RbZnMg3F9 [R-3], at a temperature of 300 K
functional: ML-DFT (r2SCAN)
heat-capacity-weighted anharmonic linewidth (% of frequency): 2.60